Estimates, from a fitted model

Actually the ML-estimated band gap of GeZr₀.₉₂Ti₀.₀₈Te₃ is 0.72 eV.